Estimates for ideal, clean interfaces

## Pm-3m Sr3SnO(100) on Pnma Cd2GeAs4(001)
ML-estimated r2SCAN+rVV10 results
remark: this method failed a lab check: work of separation
work of separation: 1.16 J/m²

## Fm-3m Ag(110) on Cmcm CrB(010)
ML-estimated r2SCAN+rVV10 results
work of separation: 2.82 J/m²

## film of P4₂/mnm V₈N (100) on F4̄3m ZnTe (100)
ML-estimated r2SCAN+rVV10 results
remark: this method failed a lab check: work of separation
work of separation: 2.27 J/m²

## film of Fd3̄m HfMo₂ (100) on P6₃/mmc WS₂ (0001)
ML-estimated r2SCAN+rVV10 results
remark: this method failed a lab check: work of separation
work of separation: 1.45 J/m²

## Mo (110) in contact with TiAl-terminated Ti₃AlN (111)
ML-estimated r2SCAN+rVV10 results
remark: this method has passed no lab check, and failed one on pairs that react
work of separation: 5.15 J/m²

## P-31c Ti6O(10-10) on P4/mmm TiAl(101)
ML-estimated r2SCAN+rVV10 results
work of separation: 3.52 J/m²

## film of Pnnm PtGe₂ (110) on I4₁/amd MoB (001)
ML-estimated r2SCAN+rVV10 results
work of separation: 2.16 J/m²

## film of Ibam Ti₆Ge₅ (010) on Pm3̄m Ba₃SnO (100)
ML-estimated r2SCAN+rVV10 results
work of separation: 1.67 J/m²